Estimated by a model fitted to DFT

## Rh(100)/BaS3(001)
estimated r²SCAN+rVV10 results
remark: this method failed a lab check: work of separation
work of separation: 2.9 J/m²

## LaPt2(111)/PbSb2O6(11-20)
estimated r²SCAN+rVV10 results
remark: this method failed a lab check: work of separation
work of separation: 3.59 J/m²